| compound | space group | case | functional | ionization energy [eV] |
|---|---|---|---|---|
| PaOS | Cmce, orthorhombic | (001) face, from the bulk band edges | ML-DFT (r2SCAN) | 4.57 |
| AgCoF₃ | R3̄c, rhombohedral | (101̄4) face, from the bulk band edges | ML-r²SCAN+U | 6.55 |
| Y3MnInS7 | P63 | (11-20) surface, from the bulk band edges | ML-DFT (r2SCAN) | 4.45 |
| ZnIn2Se3 | R3m | (0001) surface, from the bulk band edges | ML-DFT (r2SCAN) | 5.20 |
| Rb₂MoO₄ | C2/m, monoclinic | (001) face, from the bulk band edges | ML-DFT (r2SCAN) | 6.91 |
| Ag2HfS3 | Cc | (010) surface, from the bulk band edges | ML-hybrid DFT (HSE06) | 6.43 |
| NiPdPt2O6 | Cmmm | (100) surface, from the bulk band edges | ML-hybrid DFT (HSE06) | 6.56 |
| PbAs₂O₆ | P3̄1m, trigonal | (0001) face, from the bulk band edges | ML-hybrid DFT (HSE06) | 5.72 |
| CuBeCoO3 | R3m | (0001) surface, from the bulk band edges | ML-r²SCAN+U | 4.53 |
| Hg₂ZnS₃ | Imm2, orthorhombic | (010) face, from the bulk band edges | ML-DFT (r2SCAN) | 5.96 |
| RaBi₂O₆ | P3̄1m, trigonal | (101̄0) face, from the bulk band edges | ML-hybrid DFT (HSE06) | 7.67 |
| Si₂C₃H₆ | R3̄c, rhombohedral | (0001) face, from the bulk band edges | ML-hybrid DFT (HSE06) | 5.10 |